ML estimates:

[ML-DFT (PBEsol)] AgTi4Cu8Zn3 in Pm-3m: G = 44.7 GPa
[ML-r2SCAN meta-GGA] tetragonal CoGe in P4/nmm, No. 129: Drude plasma energy ħΩ_p = 4.18 eV
[ML-r2SCAN+rVV10] LaPt2 (100)/TbTe (100) (remark: this method failed a lab check): work of separation = 1.73 J/m2
[ML-r2SCAN with HSE06 band edges] orthorhombic YCuSeS in Cmc21, No. 36, Mg_Y defect (remark: further charges may be stable): (0/-) level relative to the valence band maximum = 0.05 eV
[ML-RPBE] tetragonal WIn3 in I4/mmm, No. 139, (110) facet: ΔE_O (RPBE) = -0.29 eV
[ML-r2SCAN+rVV10] glassy (WO3)0.87(Al2O3)0.068(P2O5)0.062 (remark: a learned potential made the glass): ΔE_f = -2.31 eV per atom
[ML-r2SCAN meta-GGA] monoclinic ZrScTa2Rh2S2 in P21, No. 4: enthalpy of formation = -1.05 eV per atom
[ML-r2SCAN meta-GGA] hexagonal YPdSi in P-62m, No. 189, Pd–Si exchange defect, charge: 0: defect formation energy E_form of a closely spaced antisite pair = 1.17 eV
[ML-r2SCAN meta-GGA] Si (100) contacted by Ru5Si3, with In segregated at the interface: interfacial energy = 0.40 J/m2
[ML-r2SCAN+rVV10 with HSE06 band edges] cubic CuI (110)/LiI (100) heterojunction, coincidence cell 2: valence band discontinuity ΔE_v (positive if higher in the film) = 1.16 eV
[ML-r2SCAN+rVV10 with HSE06 band edges] Au (001)/AlF3 (01−12): electron injection barrier = 2.23 eV
[ML-r2SCAN meta-GGA] monoclinic Ba4RhIn in C2/c, No. 15, (11-1) facet: work function φ = 2.27 eV
[ML-r2SCAN meta-GGA] hexagonal Ca2ZnSn3 in P63/mmc, No. 194: Drude plasma energy ħΩ_p = 1.35 eV
[ML-r2SCAN with HSE06 band edges] c-BN (001) contacted by ErPt3 (remark: this method failed a lab check; 4f levels left out): electron injection barrier = 3.79 eV
[ML-r2SCAN+rVV10 with HSE06 band edges] Pt (100) deposited on AlInAs2 (100) [zincblende (110)], coincidence cell 3 (remark: this method failed a lab check): electron injection barrier = 0.58 eV
[ML-r2SCAN+rVV10] Tl (0001)/ZrO2-ended BaZrO3 (001) (remark: this method failed a lab check): work of separation = 0.59 J/m2